{"compound": "monoclinic tungsten trioxide-type WO3(001) with a Pd(111) overlayer", "method": "ML-r2SCAN+rVV10 with HSE06 band edges", "n-type SBH [eV]": 0.35}
{"compound": "Ir(001) on CaTiO3(001) (orthorhombic perovskite structure)", "method": "ML-r2SCAN+rVV10 with HSE06 band edges", "n-type SBH [eV]": 0.59}
{"compound": "rutile-type ZnF2(100) with an Ir(111) overlayer", "method": "ML-r2SCAN+rVV10 with HSE06 band edges", "n-type SBH [eV]": 2.29}
{"compound": "thortveitite-type Sc2Si2O7(110) with a Cd(0001) overlayer", "method": "ML-r2SCAN+rVV10 with HSE06 band edges", "n-type SBH [eV]": 1.62}
{"compound": "Ca-terminated orthorhombic perovskite-type CaSnO3(010) with a TiAl(101) overlayer", "method": "ML-r2SCAN+rVV10 with HSE06 band edges", "n-type SBH [eV]": -0.05}
{"compound": "orthorhombic perovskite-type NaTaO3(001) with a Cu3Au(111) overlayer", "method": "ML-r2SCAN+rVV10 with HSE06 band edges", "n-type SBH [eV]": 0.30}
{"compound": "rock salt-type LiF(001) with a Pb(111) overlayer", "method": "ML-r2SCAN+rVV10 with HSE06 band edges", "n-type SBH [eV]": 6.00}
{"compound": "molybdite-type MoO3(100) with a Cu3Au(111) overlayer", "method": "ML-r2SCAN+rVV10 with HSE06 band edges", "n-type SBH [eV]": 0.38}
{"compound": "CoAl(110) on ZnTiO3(0001) (ilmenite structure)", "method": "ML-r2SCAN+rVV10 with HSE06 band edges", "n-type SBH [eV]": 1.64}
{"compound": "fluorite-type SrF2(111) with a Cu(111) overlayer", "method": "ML-r2SCAN+rVV10 with HSE06 band edges", "n-type SBH [eV]": 3.70}
{"compound": "β-YF3-type YF3(001) with an Al3Sc(111) overlayer", "method": "ML-r2SCAN+rVV10 with HSE06 band edges", "n-type SBH [eV]": 3.48}
{"compound": "Ca-terminated orthorhombic perovskite-type CaZrO3(010) with a Cu(111) overlayer", "method": "ML-r2SCAN+rVV10 with HSE06 band edges", "n-type SBH [eV]": 2.15}
{"compound": "fluorite-type SrF2(111) with a Re(0001) overlayer", "method": "ML-r2SCAN+rVV10 with HSE06 band edges", "n-type SBH [eV]": 3.38}
{"compound": "X2 oxyorthosilicate-type Y2SiO5(001) with a Cr(110) overlayer", "method": "ML-r2SCAN+rVV10 with HSE06 band edges", "n-type SBH [eV]": 2.65}
{"compound": "Cr(110) on SiC(11−20) (4H structure)", "method": "ML-r2SCAN+rVV10 with HSE06 band edges", "n-type SBH [eV]": 1.35}
{"compound": "Pd(111) on MgF2(101) (rutile structure)", "method": "ML-r2SCAN+rVV10 with HSE06 band edges", "n-type SBH [eV]": 3.94}